Surrogate-model predictions

ML-HSE06 predicts that the C_Si-Li_i complex in α-quartz SiO2 (P3221) has a binding energy (positive if they attract) (C_Si(0) + Li_i(+1) → C_Si–Li_i(+1)) of 0.23 eV.